YHfVO6 in P21/c by ML-r2SCAN (remark: without LO-TO splitting) => highest zone-center phonon frequency 859 cm-1